Surrogate-model predictions

Within ML-r²SCAN+rVV10, a Ti5Si3(0001)/Cr(111) junction is found to have a work of interfacial separation of 4 J m-2.

Pm-3m HfIr3(100) on Pnma SrNbO3(010) was studied in ML-r²SCAN+rVV10, where its work of interfacial separation equals 3.8 J m-2.